Estimated by a model fitted to DFT

compound & theory & remark & work of separation [J/m²] \\
\hline
ZrS (001) (P4/nmm) on top of PdCoO₂ (0001) (R3̄m) & ML-r2SCAN+rVV10 & - & 2.85 \\
Ti (0001) (P6₃/mmc) on top of Ti₆Ge₅ (010) (Ibam) & ML-r2SCAN+rVV10 & - & 4.25 \\
P6/mmm MgB2(10-11) on P-4m2 AlInAs2(001) [zincblende (100)] & ML-r2SCAN+rVV10 & this method failed a lab check: work of separation & 1.19 \\
Pnma Pt2Ge3(100) on R-3m LiRhO2(0001) & ML-r2SCAN+rVV10 & this method failed a lab check: work of separation & 0.8 \\